Machine-learned estimates follow: all values approximate what the named method would give, and none is a calculation or measurement. Some random noise has been added.

Within ML-estimated r2SCAN, the segregation energy (energy change on moving the dopant from inside the semiconductor to its most stable interface site) for In substituting for Ge at the buried interface of CoSi2-covered Ge(110) (remark: an idealized interface) comes to about -0.6 eV.
The interface segregation energy for the In_Si substitutional defect located at the Si(110)/ZrC boundary (remark: an idealized interface), according to ML-estimated r2SCAN, is -1.22 eV.
The entry for the O interstitial at the Ge(001) face beneath a layer of YSi (remark: an idealized interface) records the ML-estimated r2SCAN bulk-to-interface segregation energy as about -2.0 eV.
The ML-estimated r2SCAN prediction for the dopant segregation energy (best interface site relative to the semiconductor interior, negative if the interface is preferred) of Fe at an interstitial site at the interface of Ge(001) with an overlayer of TaPd3 (remark: an idealized interface) is -1.4 eV.
Our ML-estimated r2SCAN estimate of the bulk-to-interface transfer energy (dopant energy at the best interface site minus that in the semiconductor) for the B interstitial at the VP4 (relaxed from COD 1536132)/SiGe(001) interface (remark: an idealized interface) is about -4.08 eV.
For Ga occupying one Si site sitting between the Ti5Sn3 (relaxed from COD 1541129) film and the Si(111) surface (remark: an idealized interface), we find the ML-estimated r2SCAN interface segregation energy to be about -0.8 eV.
The ML-estimated r2SCAN prediction for the best-site segregation energy of the Ru interstitial at the junction of NbB and Ge(111) (remark: an idealized interface) is -2.32 eV.
Next is amorphous Al0.6Nd0.4O1.5 on Si(001) with an interstitial Mn atom at the interface (remark: an idealized interface; a learned potential made the glass), where ML-estimated r2SCAN puts the segregation energy (energy change on moving the dopant from inside the semiconductor to its most stable interface site) at 0.78 eV.
Our ML-estimated r2SCAN estimate of the best-site segregation energy (interface minus semiconductor interior) for the AuGa/Ge(110) heterointerface hosting the Ru interstitial (remark: an idealized interface) is about -1.49 eV.
Property: interfacial segregation energy (energy at the preferred interface site, taking the semiconductor interior as zero); system: the C interstitial at the interface that Si(001) forms with amorphous Sn0.6Zn0.4O1.6 (remark: an idealized interface; a learned potential made the glass); ML-estimated r2SCAN value: -0.30 eV.
Based on ML-estimated r2SCAN, the interfacial segregation energy (energy at the preferred interface site, taking the semiconductor interior as zero) for amorphous Al0.6Ti0.4O1.7 on Si(001) with an extra F atom between lattice sites at the interface (remark: an idealized interface; a learned potential made the glass) is estimated at about -2.9 eV.
